Q: What does ML-r2SCAN+rVV10 give for a (111)-oriented cubic CaHf3N4 surface (P-43m)?
A: The surface energy per unit area is 1.69 J m-2.

Task: estimate the ML-r²SCAN result for LaSe deposited on diamond(001).
Answer: specific interfacial energy 4.22 J m-2